A fitted model's guesses for possibly hypothetical materials (not calculations).

[ML-r2SCAN with HSE06 band edges] ZnSnAs2 (space group I-42d), Zn vacancy, in the growth that favours it most (remark: further charges may be stable): formation energy with Fermi level in mid gap = 1.52 eV
[ML-r2SCAN+rVV10] I41md TaAs(001) on Cmcm Ta3N5(001) (remark: this method failed a lab check): work of separation = 3.60 J/m²